{"formula": "AgErSmLiPo2Se2", "sg": "C2/c", "xc": "ML-DFT-HSE06", "ε_inf": 8.4}